crystal & theory & remark & Schottky barrier to the conduction band [eV] \\
\hline
1L ZrS$_2$ in contact with TiSe$_2$ & ML-r2SCAN+rVV10 with HSE06 band edges & this method failed a lab check & 0.48 \\
1L Bi$_2$Se$_3$ in contact with PdTe$_2$ & ML-r2SCAN+rVV10 with HSE06 band edges & this method failed a lab check & -0.56 \\
1L SnS in contact with ZrSiSe & ML-r2SCAN+rVV10 with HSE06 band edges & this method failed a lab check & 1.71 \\
monolayer α-In2Se3 (octahedral In down) on HfN(100) & ML-r2SCAN+rVV10 with HSE06 band edges & this method failed a lab check & -0.43 \\
1L MoS$_2$ in contact with Fe (110) & ML-r2SCAN+rVV10 with HSE06 band edges & this method failed a lab check & 0.76 \\
monolayer ZrS3 on TiN(100) & ML-r2SCAN+rVV10 with HSE06 band edges & this method failed a lab check & 0.15 \\
monolayer MoSSe (Se side down) on Sn(101) & ML-r2SCAN+rVV10 with HSE06 band edges & this method failed a lab check & 0.88 \\
1L GeSe in contact with Ta$_2$Se & ML-r2SCAN+rVV10 with HSE06 band edges & this method failed a lab check & 0.68 \\
1L BiOI in contact with NbS$_2$ & ML-r2SCAN+rVV10 with HSE06 band edges & this method failed a lab check & 1.31 \\
1L SnSe$_2$ in contact with RhTe$_2$ & ML-r2SCAN+rVV10 with HSE06 band edges & this method failed a lab check & 0.17 \\
monolayer HfS2 on Ir(111) & ML-r2SCAN+rVV10 with HSE06 band edges & this method failed a lab check & 0.58 \\
1L GeS in contact with HfTe$_2$ & ML-r2SCAN+rVV10 with HSE06 band edges & this method failed a lab check & 1.72 \\
monolayer phosphorene on TiS2 & ML-r2SCAN+rVV10 with HSE06 band edges & this method failed a lab check & 1.31 \\
1L BiOBr in contact with V (110) & ML-r2SCAN+rVV10 with HSE06 band edges & this method failed a lab check & -0.59 \\
1L α-In$_2$Se$_3$ (octahedral In down) in contact with 1T-TaSe$_2$ & ML-r2SCAN+rVV10 with HSE06 band edges & this method failed a lab check & -0.13 \\
1L WSi$_2$N$_4$ in contact with Zr (0001) & ML-r2SCAN+rVV10 with HSE06 band edges & this method failed a lab check & 0.41 \\
1L PbI$_2$ in contact with Zn (10$\bar{1}$0) & ML-r2SCAN+rVV10 with HSE06 band edges & this method failed a lab check & 0.01 \\
1L PtTe$_2$ in contact with HfSiS & ML-r2SCAN+rVV10 with HSE06 band edges & this method failed a lab check & 0.82 \\
1L BiOCl in contact with AuAl$_2$ (111) & ML-r2SCAN+rVV10 with HSE06 band edges & this method failed a lab check & -0.37 \\
monolayer MoSSe (S side down) on Pb(100) & ML-r2SCAN+rVV10 with HSE06 band edges & this method failed a lab check & 0.27 \\
1L α-In$_2$Se$_3$ (tetrahedral In down) in contact with Ni (100) & ML-r2SCAN+rVV10 with HSE06 band edges & this method failed a lab check & 0.23 \\
monolayer PbI2 on Y(0001) & ML-r2SCAN+rVV10 with HSE06 band edges & this method failed a lab check & 1.20 \\
1L GaS in contact with RhTe$_2$ & ML-r2SCAN+rVV10 with HSE06 band edges & this method failed a lab check & 1.34 \\
1L GaSe in contact with Fe (110) & ML-r2SCAN+rVV10 with HSE06 band edges & this method failed a lab check & 0.85 \\